Machine-learning estimates, not calculations

Ge(111) (Fd-3m) on top of KI(100) (Fm-3m) was studied in surrogate r2SCAN+rVV10, where its ideal work of separation equals 0.35 J m-2.